Machine-learning estimates, not calculations

According to surrogate HSE06, the Al–Si complex (Al(Ga)–Si(As)) in zinc-blende gallium(III) arsenide (F-43m) has an Eb for Fermi energy at mid-gap (positive means attraction) of -0.1 eV.
According to surrogate HSE06, Na on Al's site next to Zr on Al's site in wurtzite AlN (P63mc) has an Eb for Fermi energy at mid-gap (positive means attraction) of 1.25 eV.
At the surrogate HSE06 level, the Cu–O complex (Cu(i)–O(i)) in α-quartz silicon dioxide shows an Eb for neutral pair from neutral constituents (positive means attraction) of 4.77 eV.
According to ML-HSE06, the Si–Cu complex (Si(Ga)–Cu(i)) in wurtzite gallium(III) nitride has an Eb for neutral pair from neutral constituents (positive means attraction) of 0.93 eV.
At the estimated HSE06 level, Ti on Si's site next to interstitial Na in diamond cubic Si (Fd-3m) shows an Eb for neutral pair from neutral constituents (positive means attraction) of 0.18 eV.
At the ML-estimated HSE06 level, the Cu–O complex (Cu(i)–O(i)) in disilicon dinitride oxide (Cmc21) shows an Eb for (Cu(i)–O(i)) (q = -1) from Cu(i) (q = +1) + O(i) (q = -2) (positive means attraction) of 2.39 eV.
According to estimated HSE06, the Mg–Ni complex (Mg(Zn)–Ni(i)) in zinc-blende ZnSe has an Eb for (Mg(Zn)–Ni(i)) (q = +2) from Mg(Zn) (q = 0) + Ni(i) (q = +2) (positive means attraction) of 0.08 eV.
At the estimated HSE06 level, the Cl–Ni complex (Cl(i)–Ni(i)) in hexagonal germanium oxide shows an Eb for neutral pair from neutral constituents (positive means attraction) of 0.77 eV.
According to ML-estimated HSE06, the Cu–Cl complex (Cu(La)–Cl(i)) in A-lanthanum(III) oxide has an Eb for (Cu(La)–Cl(i)) (q = 0) from Cu(La) (q = -1) + Cl(i) (q = +1) (positive means attraction) of 1.31 eV.
According to estimated HSE06, a pair made of an Al-for-W substitution and a vanadium interstitial in 2H-tungsten disulphide (P63/mmc) has an Eb for (Al(W)–vanadium(i)) (q = -1) from Al(W) (q = -2) + vanadium(i) (q = +1) (positive means attraction) of 2.67 eV.
According to surrogate HSE06, the Be–Hf complex (Be(Al)–Hf(Al)) in alpha-aluminium oxide has an Eb for Fermi energy at the valence band edge (positive means attraction) of -0.32 eV.
According to ML-estimated HSE06, the Ga–Na complex (Ga(Sn)–Na(Sn)) in rutile stannic oxide (P42/mnm) has an Eb for (Ga(Sn)–Na(Sn)) (q = -1) from Ga(Sn) (q = -1) + Na(Sn) (q = 0) (positive means attraction) of 1.01 eV.
At the surrogate HSE06 level, the Ca–vacancy complex (Ca(Si)–V(N)) in β-silicon nitride shows an Eb for (Ca(Si)–V(N)) (q = -3) from Ca(Si) (q = -2) + V(N) (q = -1) (positive means attraction) of 0.6 eV.
At the surrogate HSE06 level, a pair made of a Cl-for-O substitution and a vanadium interstitial in α-beryllia shows an Eb for neutral pair from neutral constituents (positive means attraction) of 3.04 eV.
According to estimated HSE06, the In–W complex (In(Hf)–W(Zr)) in HZO (Pc) (compositionally ordered alloy) has an Eb for (In(Hf)–W(Zr)) (q = -5) from In(Hf) (q = -1) + W(Zr) (q = -4) (positive means attraction) of -0.29 eV.
According to ML-predicted HSE06, the P–vacancy complex (P(O)–V(Y)) in bixbyite yttrium(III) oxide has an Eb for (P(O)–V(Y)) (q = -4) from P(O) (q = -1) + V(Y) (q = -3) (positive means attraction) of -0.2 eV.